Predictions of a model fitted to DFT (not first-principles results)

| Compound | Theory | Electron barrier [eV] |
|---|---|---|
| Al3Sc(111) deposited on InTaO4(010) (wolframite type) | ML-r²SCAN+rVV10 with HSE06 band edges | 1.17 |
| Cu(111) deposited on LaPO4(001) (monazite type) | ML-r²SCAN+rVV10 with HSE06 band edges | 3.26 |
| Zn(0001) deposited on Pb-terminated PbTiO3(100) (tetragonal perovskite type) | ML-r²SCAN+rVV10 with HSE06 band edges | 1.26 |
| Tl(0001) deposited on Ga2O3(01−12) (corundum structure) | ML-r²SCAN+rVV10 with HSE06 band edges | 1.00 |
| Rh(111) deposited on Sc2O3(110) (bixbyite type) | ML-r²SCAN+rVV10 with HSE06 band edges | 2.66 |
| CuPd(110) on HfSiO4(101) (zircon structure) | ML-r²SCAN+rVV10 with HSE06 band edges | 4.14 |
| Ta(110) deposited on ZnO(10−10) (wurtzite type) | ML-r²SCAN+rVV10 with HSE06 band edges | -0.27 |
| TiN(001) on HfO2(001) (tetragonal zirconia structure) | ML-r²SCAN+rVV10 with HSE06 band edges | 1.25 |
| Au(001) on La2SiO5(−101) (X1 oxyorthosilicate structure) | ML-r²SCAN+rVV10 with HSE06 band edges | 3.55 |
| Cu3Au(111) on SrO(110) (rock salt structure) | ML-r²SCAN+rVV10 with HSE06 band edges | 1.96 |
| Cu(111) deposited on Ca-terminated CaZrO3(010) (orthorhombic perovskite type) | ML-r²SCAN+rVV10 with HSE06 band edges | 2.15 |
| Mo(110) deposited on LiTaO3(11−20) (lithium niobate type) | ML-r²SCAN+rVV10 with HSE06 band edges | 1.18 |